Approximate values: calculated results with some random noise added.

For the amorphous Al2O3–crystalline NbRu interface, with 4.5 interfacial O atoms per nm² (remark: a learned potential made the glass), the approximate r2SCAN work of separation with slabs frozen at the interface geometry is about 2.84 J m⁻².
Within the approximate r2SCAN approximation, the work of separation with slabs frozen at the interface geometry for the amorphous HfO2–largely disordered Sr3Ag interface, with 4.5 interfacial O atoms per nm² (remark: a learned potential made the glass) takes the value about 2.9 J m⁻².
What does approximate r2SCAN give for the work of separation with slabs frozen at the interface geometry of the amorphous ZrO2–largely disordered Cu3Zr interface, with 7 interfacial O atoms per nm² (remark: a learned potential made the glass)? about 3.79 J m⁻².
According to approximate r2SCAN, the work of separation with slabs frozen at the interface geometry for Ti3Hf on amorphous SiO2 (remark: a learned potential made the glass) equals 3.29 J m⁻².
Property: unrelaxed interfacial cleavage energy; system: monolayer InSe on a Mg (10-10) electrode; approximate r²SCAN+rVV10 value: 0.6 J m⁻².
The approximate r²SCAN+rVV10 result for the unrelaxed interfacial cleavage energy of monolayer PdSe2 on a ZrSiSe electrode is about 0.49 J m⁻².
Turning to crystalline Hf3Nb on amorphous ZrO2 with 2 O/nm² between them (remark: a learned potential made the glass), the approximate r2SCAN work of separation with slabs frozen at the interface geometry amounts to about 3.95 J m⁻².
As for the amorphous HfSiO4–crystalline TaZrN2 interface (remark: a learned potential made the glass), the work of separation with slabs frozen at the interface geometry with approximate r2SCAN comes out at 0.82 J m⁻².
For the amorphous HfSiO4–Al3Ru interface (remark: a learned potential made the glass), the work of separation with slabs frozen at the interface geometry expected from approximate r2SCAN is 1.6 J m⁻².
If approximate r2SCAN is used for the amorphous ZrO2–crystalline Ti3ZrN4 interface, with 4.5 interfacial O atoms per nm² (remark: a learned potential made the glass), the resulting work of separation with slabs frozen at the interface geometry is 5.0 J m⁻².
Next is monolayer phosphorene on a HfSiS electrode, where approximate r²SCAN+rVV10 puts the unrelaxed interfacial cleavage energy at 0.61 J m⁻².
We consider monolayer HfS2 on a Ti (10-11) electrode (remark: the sheet didn't stay whole), for which the approximate r²SCAN+rVV10 unrelaxed interfacial cleavage energy is about 3.26 J m⁻².
Property: work of separation with slabs frozen at the interface geometry; system: crystalline MgTa on amorphous Al2O3 (remark: a learned potential made the glass); approximate r2SCAN value: 2.3 J m⁻².
In the approximate r²SCAN+rVV10 description of monolayer Bi2Te3 on a Pt (100) electrode (remark: the sheet didn't stay whole), the unrelaxed interfacial cleavage energy is about 2.3 J m⁻².
For the unrelaxed interfacial cleavage energy of monolayer PbI2 on a W (100) electrode (remark: the sheet didn't stay whole), approximate r²SCAN+rVV10 yields 2.99 J m⁻².
Approximate r2SCAN predicts the work of separation with slabs frozen at the interface geometry for crystalline Nb3HfN4 on amorphous ZrO2 (remark: a learned potential made the glass) to be about 2.5 J m⁻².
With approximate r²SCAN+rVV10, the unrelaxed interfacial cleavage energy for monolayer MoSSe (Se side down) on Cu(100) is 1.1 J m⁻².
At the approximate r²SCAN+rVV10 level, the unrelaxed interfacial cleavage energy for monolayer α-In2Se3 (octahedral In down) on a RhTe2 electrode is about 0.12 J m⁻².
